Approximate values from a learned model for known or invented materials (not simulated directly)

Compound  Space group  System  Functional  Energy of oxygen adsorption with the revised Perdew–Burke–Ernzerhof (RPBE) functional [eV]
Pd4Ge  I4/m  (121) surface  ML-RPBE  1.37